Surrogate-model predictions for possibly hypothetical materials

With ML-r²SCAN+U, we obtain for AgCoF₄ (No. 65) a band gap pressure coefficient of -49 meV/GPa.
Calculations on KH₂PO₄ (No. 4) with ML-r2SCAN yield a band gap pressure coefficient of 154 meV/GPa.
With ML-r2SCAN, we obtain for Mg₃ZnTe₄Pd₄Se₂₄ (No. 163) a band gap pressure coefficient of -75 meV/GPa.
Calculations on H₁₃C₁₁N₅Cl₂O₄ (No. 44) with ML-r²SCAN+rVV10 yield a band gap pressure coefficient of -82 meV/GPa.
Calculations on ScWNbO₆ (No. 163) with ML-r²SCAN+U yield a band gap pressure coefficient of -5 meV/GPa.
With ML-r²SCAN+rVV10, we obtain for Ba₆MgZn₂SnS₁₁ (No. 1) a band gap pressure coefficient of 22 meV/GPa.
Calculations on Na2NiF6 (Cmcm) with ML-r²SCAN+U yield a band gap pressure coefficient of -10 meV/GPa.
Calculations on CaMg6SiO12 (I41/acd) with ML-r²SCAN+U yield a band gap pressure coefficient of 21 meV/GPa.
With ML-r2SCAN, we obtain for NiPAsS (No. 160) a band gap pressure coefficient of -87 meV/GPa.
Calculations on NaLi₄H₅ (No. 166) with ML-r2SCAN yield a band gap pressure coefficient of 3 meV/GPa.
With ML-r2SCAN, we obtain for KHF₂ (No. 58) a band gap pressure coefficient of 154 meV/GPa.
Calculations on FeH₂V₃O₁₀ (No. 14) with ML-r²SCAN+U yield a band gap pressure coefficient of -5 meV/GPa.
Calculations on LaTeF (No. 187) with ML-r2SCAN yield a band gap pressure coefficient of -13 meV/GPa.
Calculations on Al2Te3As4Se3 (P-1) with ML-r²SCAN+rVV10 yield a band gap pressure coefficient of -131 meV/GPa.
With ML-r²SCAN+rVV10, we obtain for KNiSe₃ (No. 15) a band gap pressure coefficient of -61 meV/GPa.
Calculations on Cu₆Fe₂YS₈ (No. 8) with ML-r2SCAN yield a band gap pressure coefficient of -10 meV/GPa.